Machine-learning estimates, not calculations

{"compound": "HfO2", "space_group": "Pca21", "system": "rhenium at a hafnium site paired with a Fe_i interstitial", "method": "ML-HSE06", "remark": "shallow levels aren't counted", "-3/-4 level, VBM-referenced [eV]": 5.6}